| Formula | Symmetry | System | Method | Remark | Result |
|---|---|---|---|---|---|
| amorphous Co81Ca13Ni6 | - | - | ML-r²SCAN | a learned potential made the glass | mass density 7.05 g cm⁻³ |
| orthorhombic GeSnSr2Te5 | Cmc2_1 | - | ML-HSE | - | predicted E_g 0.00 eV |
| film of Ti3Pd5 on AlGaN2 (0001) | - | - | ML-r²SCAN with HSE06 band edges | this method failed a lab check | n-type Schottky barrier 1.28 eV |
| (113) tetragonal Ba3O5Ru surface | P4/mmm | - | ML-r²SCAN | - | γ_surf 0.82 J m-2 |
| monolayer antimonene on a Td-WTe2 electrode | - | - | ML-r²SCAN+rVV10 with HSE06 band edges | this method failed a lab check | n-type Schottky barrier 1.32 eV |
| monolayer α-In2Se3 (tetrahedral In down) on a NiSi2 (110) electrode | - | - | ML-r²SCAN+rVV10 with HSE06 band edges | this method failed a lab check | n-type Schottky barrier 0.57 eV |
| amorphous Ti65Ge35 oxynitride with 34% N | - | - | ML-r²SCAN | a learned potential made the glass | predicted band gap including tail states 2.09 eV |
| SrZrxHf1−xO3 (x = 0.75)/SrZrO3 heterojunction (substrate: Sr0.5Pb0.5Hf0.75Ti0.25O3(001)) | - | - | an ML model of a dielectric-dependent hybrid + spin-orbit coupling | this method failed a lab check | valence band offset of SrZr0.75Hf0.25O3 with respect to SrZrO3 0.02 eV |
| amorphous (P2O5)0.69(Nb2O5)0.31 | - | - | ML-r²SCAN with HSE06's shift | a learned potential made the glass; this method failed a lab check | predicted Tauc-plot optical bandgap 4.28 eV |
| Ag2ZrSe2S | R3c | at 300 K | ML-r²SCAN | - | κ_L (isotopically pure) 0.68 W/(m K) |
| P63/mmc NiAs(10-10) on C2/m SrBi2O4(100) | - | - | ML-r²SCAN+rVV10 with HSE06 band edges | this method failed a lab check | n-type Schottky barrier 1.95 eV |
| MnGeTe3 bilayer | - | - | ML-r²SCAN+rVV10 | this method failed a lab check | work of separation 0.325 J m-2 |
| Sb (0001) on a ZrO2 (101) (tetragonal zirconia structure) substrate | - | - | ML-r²SCAN+rVV10 | this method failed a lab check | work of separation 0.33 J m-2 |
| triclinic Al2O31Ti3V10 | P-1 | Nb-for-Ti substitution, at the allowed chemical potentials that minimize its formation energy | ML-r²SCAN with HSE06 band edges | further charges may be stable | defect formation energy E^f for a mid-gap Fermi level 0.13 eV |
| amorphous Si58Fe27Zn15 oxide | - | - | ML-r²SCAN+rVV10 | a learned potential made the glass | mass density 3.11 g cm⁻³ |
| amorphous 72.7SnO2·20.3ZnO·7Ga2O3 | - | - | ML-r²SCAN+rVV10 | a learned potential made the glass | mass density 6.33 g cm⁻³ |